Estimated by a model fitted to DFT

When a film of rhombohedral Sb2Te2Se(0001) on Ruddlesden-Popper Ba2ZrS4(001) is calculated with ML-r2SCAN+rVV10, the work of separation is 0.33 J/m².
When P63/mmc Sr(0001) on C2/c Nb2O5(100) is calculated with ML-r2SCAN+rVV10 (remark: this method failed a lab check: work of separation), the work of separation is 2.06 J/m².
We ran ML-r2SCAN+rVV10 on a film of hexagonal C(0001) on WC-type ZrTe(10-10) and found that its work of separation is 0.33 J/m².
We ran ML-r2SCAN+rVV10 on polar orthorhombic hafnia-structured ZrO2(100) with an Ag(111) overlayer (remark: this method failed a lab check: a work of adhesion's change between two substrates) and found that its work of separation is 0.73 J/m².
We ran ML-r2SCAN+rVV10 on a film of tetragonal Ni3P(110) on cubic CsPbCl3(100) (remark: this method failed a lab check: work of separation) and found that its work of separation is 0.8 J/m².
When Pnma GdScO3(100) on Pmc21 AlGaN2(100) [wurtzite (11-20)] is calculated with ML-r2SCAN+rVV10, the work of separation is 2.35 J/m².
We ran ML-r2SCAN+rVV10 on a film of tetragonal Ta2Ni(101) on orthorhombic ZrPtGe(100) and found that its work of separation is 4.1 J/m².
When a film of orthorhombic YGe3(001) on rhombohedral NaLuS2(0001) is calculated with ML-r2SCAN+rVV10 (remark: this method failed a lab check: work of separation), the work of separation is 0.81 J/m².
When a film of cubic V3Si(100) on tetragonal Hf2Si(001) is calculated with ML-r2SCAN+rVV10, the work of separation is 4.41 J/m².
When a film of trigonal MgI2(0001) on tetragonal Ba2ZnN2(001) is calculated with ML-r2SCAN+rVV10, the work of separation is 0.35 J/m².
When a film of monoclinic ZrTe3(001) on tetragonal Nb4O5(100) is calculated with ML-r2SCAN+rVV10, the work of separation is 1.71 J/m².
When a film of orthorhombic YGe3(010) on monoclinic CuAl(10-1) is calculated with ML-r2SCAN+rVV10, the work of separation is 2.55 J/m².
We ran ML-r2SCAN+rVV10 on I41/a AgTcO4(112) on R-3m CdCl2(0001) and found that its work of separation is 0.23 J/m².
We ran ML-r2SCAN+rVV10 on a film of cubic NbC(100) on orthorhombic Ag3Sn(100) and found that its work of separation is 1.28 J/m².
We ran ML-r2SCAN+rVV10 on a film of C49 ZrSi2(010) on tetragonal SnO(001) (remark: this method failed a lab check: work of separation) and found that its work of separation is 1.4 J/m².
When a film of orthorhombic Pt2Ge3(100) on tetragonal Bi2O2Te(101) is calculated with ML-r2SCAN+rVV10 (remark: this method failed a lab check: work of separation), the work of separation is 1.22 J/m².
We ran ML-r2SCAN+rVV10 on P-3m1 Ti2O(0001) on P63mc MoN(11-20) and found that its work of separation is 5.93 J/m².
When a film of WC-type ZrTe(11-20) on fcc Al(110) is calculated with ML-r2SCAN+rVV10, the work of separation is 1.32 J/m².
We ran ML-r2SCAN+rVV10 on a film of monoclinic NbSe3(001) on cubic Ta3Al2C(110) and found that its work of separation is 2.29 J/m².
We ran ML-r2SCAN+rVV10 on Pm-3m Sr3SnO(100) on P6/mmm NbAu2(11-20) and found that its work of separation is 2.04 J/m².
When a film of fcc Rh(110) on hexagonal TaB2(0001) is calculated with ML-r2SCAN+rVV10, the work of separation is 6.06 J/m².
We ran ML-r2SCAN+rVV10 on a film of hexagonal GaN(10-10) on trigonal CaZn2As2(10-11) and found that its work of separation is 1.11 J/m².
When a film of C40 TaGe2(10-11) on WC-type ZrTe(10-10) is calculated with ML-r2SCAN+rVV10, the work of separation is 0.96 J/m².
When Cmcm Pd3Te2(021) on Fm-3m Pd(111) is calculated with ML-r2SCAN+rVV10, the work of separation is 2.44 J/m².
We ran ML-r2SCAN+rVV10 on Fd-3m LaPt2(111) on R-3m Ti5Al2C3(0001) and found that its work of separation is 3.42 J/m².
When a film of cubic LuMg(100) on cubic VN(100) is calculated with ML-r2SCAN+rVV10, the work of separation is 2.58 J/m².
When a film of cubic PbS(100) on rhombohedral RbYS2(0001) is calculated with ML-r2SCAN+rVV10, the work of separation is 0.18 J/m².
We ran ML-r2SCAN+rVV10 on a film of hexagonal CuS(0001) on bcc K(111) and found that its work of separation is 1.43 J/m².
When a film of tetragonal Cu2HgGeS4(110) on cubic K2Se(110) is calculated with ML-r2SCAN+rVV10, the work of separation is 0.75 J/m².
We ran ML-r2SCAN+rVV10 on a film of bcc Nb(110) on cubic CoCr2O4(100) (remark: this method failed a lab check: work of separation) and found that its work of separation is 3.79 J/m².
We ran ML-r2SCAN+rVV10 on a film of tetragonal NbAs(101) on fcc Cu(110) and found that its work of separation is 2.6 J/m².
We ran ML-r2SCAN+rVV10 on a film of GaSe(0001) (P63/mmc) on cubic Si(100) and found that its work of separation is 0.34 J/m².